Learned estimates of DFT results for possibly hypothetical materials (not simulated directly):

Crystal	Symmetry	Theory	Splitting of the top two valence bands [eV]
monoclinic Tl2InSeBr7	P21, monoclinic	ML-r2SCAN+rVV10	0.01
triclinic PtC4O2Si2H10Br2	P-1, triclinic	ML-r2SCAN+rVV10	0.11
monoclinic lithium yttrium polyphosphate	C2/c, monoclinic	ML-r2SCAN	0.00
monoclinic ordered Si0.5Sn0.5PdSe2S2	C2/m, monoclinic	ML-r2SCAN+rVV10	0.08
orthorhombic Zn3Si2Ir2S5	Pnma, orthorhombic	ML-r2SCAN+rVV10	0.00
monoclinic GeSeO	C2/m, monoclinic	ML-r2SCAN+rVV10	0.51
cubic Ca4Al6O12S	I-43m, cubic	ML-r2SCAN+rVV10	0.00
orthorhombic CaAc2H8	Immm, orthorhombic	ML-r2SCAN	0.83
hexagonal ordered Ba1.5Sr1.5As2S7	P63, hexagonal	ML-r2SCAN+rVV10	0.00
triclinic C18H12Lu2O14	P-1, triclinic	ML-r2SCAN+rVV10	0.07
Pa3Bi2Br3O9	Cmcm	ML-r2SCAN+rVV10	0.03
tetragonal CuCdSi3As5	I41/a, tetragonal	ML-r2SCAN	0.01
tetragonal NaK2Mg2F7	I4/mmm, tetragonal	ML-r2SCAN	0.00
AgHg6S4Cl5	C2/m	ML-r2SCAN+rVV10	0.06
monoclinic SrP2	P21/c, monoclinic	ML-r2SCAN+rVV10	0.17
rhombohedral Li2SnCdBr6	R-3c, rhombohedral	ML-r2SCAN+rVV10	0.97
trigonal Sr4B2S6O25	P-3, trigonal	ML-r2SCAN	0.00
orthorhombic Li4TaN3	Ibca, orthorhombic	ML-r2SCAN	0.01
CaAs2	P21/c	ML-r2SCAN+rVV10	0.20
orthorhombic ordered ReGa0.5Al0.5Si	Pmma, orthorhombic	ML-r2SCAN	0.16
triclinic C18H34N4O6	P-1, triclinic	ML-r2SCAN+rVV10	0.03
trigonal RbKPaBr6	P-31c, trigonal	ML-r2SCAN+rVV10	0.00
monoclinic La3Ti4GaSb4O24	P21/c, monoclinic	ML-r2SCAN+rVV10	0.00
tetragonal K2Li4Ca2CdAs4	P4/nmm, tetragonal	ML-r2SCAN	0.00
orthorhombic CoBiS3	Pnma, orthorhombic	ML-r2SCAN	0.07
orthorhombic K2Na14Pb3O14	Immm, orthorhombic	ML-r2SCAN	0.00
C13H9BCl3N	P-1	ML-r2SCAN+rVV10	0.05
rhombohedral KZn2Cd2As3	R-3m, rhombohedral	ML-r2SCAN+rVV10	0.00
tetragonal Sc2Zr2O5S2	I4/mmm, tetragonal	ML-r2SCAN	0.00
orthorhombic Ca3SnSe4	Pmn21, orthorhombic	ML-r2SCAN+rVV10	0.37
Cs4Sr3Ag4PdBr18	I212121	ML-r2SCAN+rVV10	0.12
triclinic C13H16N2O3Pd	P-1, triclinic	ML-r2SCAN+rVV10	0.13